| Formula | Space group | Functional | Remark | Result |
|---|---|---|---|---|
| Ti4Mn2PdRu | P42/m | ML-DFT-r2SCAN | - | degree of spin polarization of the current -7 % |
| RbNdS2 (0001) [R-3m]/AgLaOS (001) [P4/nmm] interface, fit 3 | - | ML-r2SCAN+rVV10 with HSE06 band edges | 4f levels left out | ΔEc (RbNdS2 relative to AgLaOS) 0.38 eV |
| Rh5Ti3 | P4/mmm | ML-DFT-r2SCAN | - | imaginary part of the interband dielectric function at 1.5 eV 29.5 |
| Zr4Ti3Al16Pt | F-43m | ML-DFT-r2SCAN | - | binding energy per atom relative to free atoms (SOC included) 4.64 eV atom⁻¹ |
| NiCuSi | P4/nmm | ML-DFT-r2SCAN | - | largest principal value of ωp 6.63 eV |
| Sr3Y2HfSc2O11 | Pc | ML-DFT-r2SCAN | - | linear pressure coefficient of Eg 13 meV/GPa |
| Y10Al2Ga3Cu2Si3 | P-6m2 | ML-DFT-r2SCAN | - | calculated density 4.79 g/cm3 |
| Sm2ZrCo2Si3 | Cmcm | ML-DFT-PBEsol | - | mean atomic volume 17.5 Å³ per atom |
| BaGe2MgSi2O8 | P-3m1 | ML-DFT-r2SCAN | - | below-gap reflectance 0.089 |
| DyCrTeO6 | P-31c | ML-r2SCAN+U | - | average phonon frequency 396 cm-1 |
| ZnMnGa4Se8 | P-4 | ML-r2SCAN with spin–orbit coupling | - | conduction-band spin-splitting coefficient α 0.0827 eV Å |
| Tm3Pd3Ga8 | Immm | ML-DFT-r2SCAN | - | imaginary part of the interband dielectric function at 1.5 eV 31.7 |